Surrogate-model predictions

P63/mcm Ti5Si3(10-10) on Pm-3m NdZn(110); surrogate r2SCAN+rVV10; work of separation 2.96 J/m²
Pm-3n Nb3Pt(110) on P63/mmc MnSb(10-10); surrogate r2SCAN+rVV10; work of separation 3.1 J/m²
I4/mmm Gd2BiO2(101) on Fm-3m Cs2PtCl6(110); surrogate r2SCAN+rVV10 (remark: this method failed a lab check: work of separation); work of separation 1.08 J/m²
NbAs (001)/CuPN$_{2}$ (110); surrogate r2SCAN+rVV10 (remark: this method failed a lab check: work of separation); work of separation 3.48 J/m²
rutile-type IrO$_{2}$ (110)/Ca (001) interface; surrogate r2SCAN+rVV10 (remark: this method has passed no lab check, and failed one on pairs that react); work of separation 3.9 J/m²
Bi(0001) on Al-ended Ta2AlC(0001) (211 MAX structure); surrogate r2SCAN+rVV10 (remark: this method has passed no lab check, and failed one on pairs that react); work of separation 1.04 J/m²
I4/mmm Gd2BiO2(101) on Cmcm SnSe(111); surrogate r2SCAN+rVV10 (remark: this method failed a lab check: work of separation); work of separation 0.72 J/m²
Ta$_{2}$B (101)/Ti (0001); surrogate r2SCAN+rVV10; work of separation 4.82 J/m²
GeS (100)/NbBO$_{4}$ (110); surrogate r2SCAN+rVV10; work of separation 0.26 J/m²
Ag (100)/Sc$_{2}$C (01$\bar{1}$1); surrogate r2SCAN+rVV10; work of separation 1.88 J/m²
NbIr$_{3}$ (100)/CuAl$_{2}$ (101); surrogate r2SCAN+rVV10; work of separation 4.89 J/m²
P42/nmc HfO2(001) on Cmc21 Rb2Se3(010); surrogate r2SCAN+rVV10; work of separation 0.49 J/m²